Surrogate-model predictions

| Crystal | Theory | Remark | W_sep [J/m2] |
|---|---|---|---|
| C15 PrMg₂ (110)/orthorhombic ScAlN₂ (110) [wurtzite (10-10)] stack | ML-estimated r²SCAN+rVV10 | this method failed a lab check: work of separation | 2.02 |
| cubic SrTl (100)/orthorhombic Bi₂GeO₅ (110) stack | ML-estimated r²SCAN+rVV10 | this method failed a lab check: work of separation | 2.1 |
| cubic Laves phase PrPt₂ (111)/rhombohedral Al₂O₃ (0001) stack | ML-estimated r²SCAN+rVV10 | this method failed a lab check: work of separation | 2.49 |
| orthorhombic CsPbBr₃ (010)/wurtzite-derived Zn₂PN₃ (100) stack | ML-estimated r²SCAN+rVV10 | - | 0.75 |